To the reader: each result here is what a machine-learned model estimates the named functional would give, not a calculation or measurement. Some random noise has been added.

Based on ML-DFT-r2SCAN, the relaxed work of separation (cost per unit area of detaching the film, with the impurity on the more favourable face) for the interface between silver(111) and W-terminated tungsten carbide (0001) containing 1.4e15 atoms/cm² of O (remark: not checked against measurements) is estimated at 0.4 J/m².
Method: ML-DFT-HSE06; property: trapping energy (energy released when the neutral cluster binds one more neutral interstitial); structure: Co at an interstitial site bound to a vacant site bordered by three B in substitutional positions in diamond-cubic Ge (Fd-3m); value: 3.02 eV.
System: B at an interstitial site added to a vacancy with one Zn on neighbouring lattice sites in diamond cubic Si (Fd-3m); functional: ML-DFT-HSE06; incremental binding energy (separate cluster and interstitial minus the combined complex, all neutral): 6.13 eV.
The ML-DFT-HSE06 result for the E_b (energy released on pairing) for neutral pair from neutral constituents of a nearest-neighbor Ni_Ge–Al_Ge pair in zinc blende Si0.5Ge0.5 (ordered mixed crystal) is 0.1 eV.
In ML-DFT-r2SCAN, the best-site segregation energy associated with Ni at an interstitial site at the interface of trimolybdenum silicide on silicon(111) (remark: an idealized interface) is -1.43 eV.
The ML-DFT-r2SCAN result for the segregation energy (final minus initial energy as the dopant leaves the semiconductor interior for the best interface site) of C at an interstitial site in the interfacial region of Ni4B3 (relaxed from COD 1510942)/silicon(100) (remark: an idealized interface) is -2.6 eV.
The ML-DFT-HSE06 value of the pair binding energy for the Au adatom and Te at a site normally held by Se in adjacent positions in the monolayer tungsten diselenide lattice (remark: all defects neutral) is about 0.45 eV.
With ML-DFT-r2SCAN, the interface segregation energy (referenced to the dopant inside the semiconductor, negative if the best interface site attracts it) for Sb on a host lattice site at the interface of SiGe(100) with an overlayer of Si0.2Ti0.8O2 (remark: an idealized interface; a learned potential made the glass) is -0.75 eV.
In this work, the binding energy (positive if they attract) (between neutral defects) for a defect pair of vanadium incorporated on the W sublattice and Cl in an interstitial position in 2H-tungsten disulfide at the ML-DFT-HSE06 level is about 0.8 eV.
